Predictions of a model fitted to DFT for possibly hypothetical materials (not calculations):

Calculations on Co$_{2}$Ga$_{4}$In$_{2}$SbAs$_{7}$ (Pm, no. 6) with ML-HSE06 yield an estimated band-gap energy of 0.47 eV.

With ML-HSE06, we obtain for C$_{22}$F$_{16}$Sb$_{2}$O (P1, no. 1) an estimated band-gap energy of 2.82 eV.

Calculations on GaTa$_{3}$Y$_{10}$O$_{24}$ (C2, no. 5) with ML-DD-r2SCANH yield an estimated band-gap energy of 6.39 eV.

With ML-HSE06, we obtain for Co$_{4}$Ge$_{4}$AsIr$_{3}$O$_{24}$ (P$\bar{3}$1c, no. 163) an estimated band-gap energy of 0.20 eV.

With ML-HSE06, we obtain for CoMnP$_{2}$O$_{8}$ (P2$_{1}$/m, no. 11) an estimated band-gap energy of 2.20 eV.

With ML-G0W0 with spin-orbit coupling, we obtain for Si2P2S6 (Pc) an estimated band-gap energy of 3.92 eV.

Calculations on La$_{2}$Rb$_{3}$P$_{2}$IO$_{13}$ (R3m, no. 160) with ML-HSE06 yield an estimated band-gap energy of 3.97 eV.

Calculations on Fr2KRaF6 (Fm-3m) with ML-HSE06 yield an estimated band-gap energy of 0.00 eV.